{"formula": "Mn3H", "sg": "Pmmn", "xc": "ML-DFT-r2SCAN", "unscreened Drude plasma energy [eV]": 3.11}